A fitted model's guesses (not simulated directly)

According to ML-DFT (r2SCAN), SeGe₃ (space group No. 115) (remark: without LO-TO splitting) has a highest Γ-point phonon frequency of 272 1/cm. According to ML-DFT (r2SCAN), Ca2MoO5 (space group C2) (remark: without LO-TO splitting) has a highest Γ-point phonon frequency of 854 1/cm. At the ML-r2SCAN+rVV10 level, Y₂Ca₃Sb₄ (space group No. 20) (remark: without LO-TO splitting) shows a highest Γ-point phonon frequency of 221 1/cm. According to ML-DFT (r2SCAN), BaHgS₂ (space group No. 122) (remark: without LO-TO splitting) has a highest Γ-point phonon frequency of 298 1/cm. At the ML-DFT (r2SCAN) level, InP₃O₉ (space group No. 129) (remark: without LO-TO splitting) shows a highest Γ-point phonon frequency of 1355 1/cm. According to ML-DFT (r2SCAN), Sc3CoN4 (space group P2/c) (remark: without LO-TO splitting) has a highest Γ-point phonon frequency of 667 1/cm. At the ML-DFT (r2SCAN) level, IrHgCo₃ZnS₈ (space group No. 143) (remark: without LO-TO splitting) shows a highest Γ-point phonon frequency of 410 1/cm. At the ML-DFT (r2SCAN) level, BaGa2B2O7 (space group Cmcm) (remark: without LO-TO splitting) shows a highest Γ-point phonon frequency of 1352 1/cm.